CoMoN2 in #194 / ML-r²SCAN (remark: without LO-TO splitting) / highest Γ-point phonon frequency 694 cm-1